| Compound | Space group | System | Method | Remark | Result |
|---|---|---|---|---|---|
| BeB2C2 | Pbcn | vacancy on the C sublattice | ML-DD-RSH-CAM | further charges may be stable | transition level above valence band (+1/0) 0.91 eV |
| amorphous Ga21Zr13Te66 | - | - | ML-r2SCAN+rVV10 | a learned potential made the glass | density 5.41 g/cm³ |
| a-La0.7Ba0.3O1.16N0.13 on a 4H-SiC substrate | - | - | ML-r2SCAN with hybrid band edges | a learned potential made the glass; this method failed a lab check | electron barrier -0.31 eV |
| Ti5Ir6Zn | Immm | (001) surface | an ML model of the study of adsorption in HSE06 (starting from r2SCAN's structures) | - | adsorption energy of N by HSE06 -1.28 eV |
| BaPtCuSb2 | P4/nmm | (103) surface | ML-DFT-PBEsol | - | work function 3.83 eV |
| ScPd5Zn2 | I4/mmm | - | ML-DFT-r2SCAN | - | shear modulus 62 GPa |
| VN(100) contact to MgCl2(0001) | - | - | ML-r2SCAN+rVV10 with HSE06 band edges | this method failed a lab check | electron barrier 1.42 eV |
| a-SiLaOxNy (Si:La = 62:38, O:N = 75:25) | - | - | ML-DFT-HSE06 | a learned potential made the glass | estimated gap with tail states 4.47 eV |
| NaTaSiS4 | Pm | - | ML-r2SCAN+rVV10 | - | energy of formation -1.09 eV per atom |
| Mg2BeO3 | Imm2 | Mg on the Be site, at the defect's most favorable μ limit | ML-r2SCAN with HSE06 band edges | further charges may be stable | formation energy with Fermi level in mid gap 0.08 eV |
| Co2Sn3S3 | R-3 | - | ML-r2SCAN+rVV10 | - | mean electron mass 1.81 electron masses |
| Nb9Au14CF23 | Cm | - | ML-DFT-r2SCAN | - | estimated band gap 0.00 eV |
| IrW gate electrode on a-Al2O3 | - | - | ML-DFT-r2SCAN | a learned potential made the glass; this method failed a lab check | effective work function 4.47 eV |
| CaYPt2In4 | P-4m2 | - | ML-DFT-r2SCAN | - | bulk modulus 83 GPa |
| PdIr | Pm-3m | - | ML-DFT-r2SCAN | without LO-TO splitting | top optical phonon 176 cm⁻¹ |
| monolayer HfSe2 on Ni(110) | - | - | ML-r2SCAN+rVV10 with HSE06 band edges | this method failed a lab check | electron barrier 0.27 eV |
| HfMnRh2(001) surface | Pmmm | - | ML-DFT-r2SCAN | - | work function 4.19 eV |
| In(101) deposited on Sr-terminated cubic perovskite-structured SrMoO3(001) | - | - | ML-r2SCAN+rVV10 | this method failed a lab check | work of separation 0.89 J/m² |
| Cs2CdHg2S4 | C2/m | - | ML-r2SCAN+rVV10 | - | hole mass 1.32 m_e |
| TcF4 | I4/mmm | (001) surface | ML-r2SCAN+rVV10 | - | ionization potential 8.56 eV |
| CsPbPS4 | Pnma | - | ML-r2SCAN+rVV10 | - | hole mass 1.95 m_e |
| Li(110) deposited on ζ-Fe2N-structured V2C(111) | - | - | ML-r2SCAN+rVV10 | this method failed a lab check | work of separation 2.13 J/m² |
| YO(NO3) | Aem2 | (100) slab | ML-DFT-r2SCAN | - | surface energy 0.29 J/m² |
| graphite contact to single-layer phosphorene | - | - | ML-r2SCAN+rVV10 with HSE06 band edges | this method failed a lab check | electron barrier 0.74 eV |